Estimates, from a fitted model

# ML-estimated band-gap energy [electronvolts]; ML-estimated volume per atom [Å³ per atom]
KO5SiTa 4.56 14.00
CMgNO 4.59 10.92
Cd0.98Hg0.02Se 1.60 28.1
AsYTe0.9Zr0.1 0.49 24.4
BaH3NaPt 2.03 16.23
HgRb2SiTe4 1.40 35.6
As2Gd2Rb2Se9 (#62) 1.59 29.2
HgSe0.2S0.8 0.89 25.4